Neural-network predictions for known or invented materials (not first-principles results):

formula & space group & functional & average volume per atom [A^3/atom] \\
\hline
Li$_{2}$PbSeS$_{2}$ & Cmc2$_{1}$ & ML-HSE06+D3 & 22.9 \\
Y$_{3}$Mn$_{2}$C$_{4}$ & C2/m & ML-r2SCAN meta-GGA & 14.3 \\
ScGa2 & C2/m & ML-r2SCAN meta-GGA & 17.9 \\
pyrochlore Hg$_{2}$Nb$_{2}$O$_{7}$ & - & ML-r2SCAN+rVV10 & 12.9 \\